Estimated by a model fitted to DFT

At the ML-predicted r2SCAN level, diffusing W interstitials in charge state +2 in In2O3 (Ia-3) (bixbyite) shows a long-range migration barrier of 1.61 eV. At the ML-estimated r2SCAN level, vacancy-assisted Mg on Si sites (with V_Si) carrying total charge -1 in SiC (3C) shows an energy barrier for diffusion (excluding formation) of 4.39 eV. According to ML-predicted HSE06, the Be_Ga-Ca_Ga complex in zinc-blende GaAs (F-43m) has a binding energy for all-neutral constituents of 0.1 eV. According to ML-estimated HSE06, F on the As sublattice as a nearest neighbour of N on the As sublattice in zinc-blende BAs has a fixed-charge binding energy for F_As(0) + N_As(0) → F_As–N_As(0) of 0.77 eV. At the ML-predicted HSE06 level, the In_Si-Zn_Si complex in beta-Si3N4 (remark: shallow levels aren't counted) shows a ε(-2/-3) referenced to the valence band edge of 2.38 eV. According to ML-predicted HSE06, the Ga_i-H_i complex in wurtzite GaN (remark: shallow levels aren't counted) has a ε(+4/+2) measured down from the conduction band edge of 2.29 eV. At the ML-estimated HSE06 level, P replacing a Si atom paired with a Li_i interstitial in silicon shows a pair binding energy (P_Si(+1) + Li_i(+1) → P_Si–Li_i(+2)) of -0.55 eV. At the ML-predicted HSE06 level, the 1NN complex of the Mg-on-Sr substitution with Be occupying one Sr site in antiferrodistortive SrTiO3 shows a charge-neutral pair binding energy of 0.01 eV. According to surrogate HSE06, the Ag_Ge-Be_Ge pair in quartz-type GeO2 (remark: shallow levels aren't counted) has a -1/-2 level relative to the VBM of 3.17 eV. At the ML-DFT-HSE06 level, a vanadium interstitial defect adjacent to a substitutional silver atom in Ge-I shows an E_b (neutral pair from neutral constituents, isolated defects minus complex) of 1.93 eV. According to estimated HSE06, interstitial Cr and a single Al atom replacing Zn side by side in wurtzite ZnO (P63mc) has a binding energy when E_F lies at the conduction band's bottom of -0.02 eV. At the ML-HSE06 level, Be on O's site next to interstitial Ni in wurtzite BeO (remark: shallow levels aren't counted) shows an energy of the +3/+2 transition above the valence band top of 2.34 eV. At the ML-HSE06 level, the nearest-neighbour pair of the Sn_Zr substitutional defect and one Be atom in an interstitial position in monoclinic ZrO2 shows a defect-pair binding energy for Sn_Zr(-2) + Be_i(0) → Sn_Zr–Be_i(-2) of 0.48 eV. At the surrogate r2SCAN level, C migration by the interstitial mechanism in SnO2 (P42/mnm) (rutile, charge 0) shows an energy barrier for diffusion (excluding formation) of 1.51 eV. At the surrogate HSE06 level, a vacant zirconium site beside a Cl_O substitution in ZrSiO4 (I41/amd) shows a neutral complex dissociation energy of 7.09 eV. According to estimated HSE06, Ca occupying one Zr site next to Si substituting for Hf in Hf0.5Zr0.5O2 in hafnia's polar orthorhombic form, with Hf and Zr in alternate (001) planes has a binding energy with pair and constituents neutral of 1.27 eV.